{"compound": "AsB2Be2Ni5", "space_group": "P4/mbm, no. 127", "method": "ML-r2SCAN meta-GGA", "incompressibility [GPa]": 198}
{"compound": "Ti2CoP", "space_group": "P21/m", "method": "ML-r2SCAN meta-GGA", "incompressibility [GPa]": 177}
{"compound": "F2La3P4Sn4", "space_group": "P-3m1, no. 164", "method": "ML-r2SCAN meta-GGA", "incompressibility [GPa]": 58}
{"compound": "Bi30Ti16Zn9", "space_group": "C2/m, no. 12", "method": "ML-r2SCAN meta-GGA", "incompressibility [GPa]": 62}
{"compound": "CoCu2Se4", "space_group": "C2/m, no. 12", "method": "ML-r2SCAN meta-GGA", "incompressibility [GPa]": 75}
{"compound": "YbPrCrSnSe7", "space_group": "P-3m1", "method": "ML-r²SCAN+rVV10", "incompressibility [GPa]": 41.1}
{"compound": "Sc5GeAsRu4Rh2", "space_group": "Pmm2", "method": "ML-r2SCAN meta-GGA", "incompressibility [GPa]": 169}
{"compound": "F10GaIn2K3", "space_group": "P63/m, no. 176", "method": "ML-r2SCAN meta-GGA", "incompressibility [GPa]": 37.6}
{"compound": "CaLa3Rb3Te7", "space_group": "R3m, no. 160", "method": "ML-r²SCAN+rVV10", "incompressibility [GPa]": 29.5}
{"compound": "ordered Zn0.5Cd0.5FeAs2O7", "space_group": "P-1, no. 2", "method": "ML-r²SCAN+U", "incompressibility [GPa]": 92}
{"compound": "Ca6Sm2Zn52Ga3", "space_group": "Pm", "method": "ML-r2SCAN meta-GGA", "incompressibility [GPa]": 77}
{"compound": "NbMo2Al", "space_group": "Ama2", "method": "ML-r2SCAN meta-GGA", "incompressibility [GPa]": 214}
{"compound": "MgO7Te2", "space_group": "P21/c, no. 14", "method": "ML-r2SCAN meta-GGA", "incompressibility [GPa]": 100}
{"compound": "Zr3FeO8", "space_group": "Cc", "method": "ML-r²SCAN+U", "incompressibility [GPa]": 177}
{"compound": "Sc3Sn4", "space_group": "Cmcm", "method": "ML-r2SCAN meta-GGA", "incompressibility [GPa]": 72}
{"compound": "CS2TaV", "space_group": "Pnma, no. 62", "method": "ML-r2SCAN meta-GGA", "incompressibility [GPa]": 64}
{"compound": "Al2Cu13GePt2Re2", "space_group": "P-6m2, no. 187", "method": "ML-r2SCAN meta-GGA", "incompressibility [GPa]": 183}
{"compound": "CsFe2CuSe2S2", "space_group": "Pm", "method": "ML-r2SCAN meta-GGA", "incompressibility [GPa]": 23.7}
{"compound": "LaGd4Y3N8", "space_group": "P-1", "method": "ML-r2SCAN meta-GGA", "incompressibility [GPa]": 153}
{"compound": "Sc2GaN", "space_group": "C2/c", "method": "ML-r2SCAN meta-GGA", "incompressibility [GPa]": 113}
{"compound": "BaBiInRh2", "space_group": "I-4m2, no. 119", "method": "ML-r²SCAN+rVV10", "incompressibility [GPa]": 83}
{"compound": "BCs2N2O4Y3", "space_group": "P-1, no. 2", "method": "ML-r2SCAN meta-GGA", "incompressibility [GPa]": 62}
{"compound": "Sc2Ir5SnCo2", "space_group": "P4/mbm", "method": "ML-r2SCAN meta-GGA", "incompressibility [GPa]": 215}
{"compound": "BInNiO4", "space_group": "Cmcm, no. 63", "method": "ML-r2SCAN meta-GGA", "incompressibility [GPa]": 190}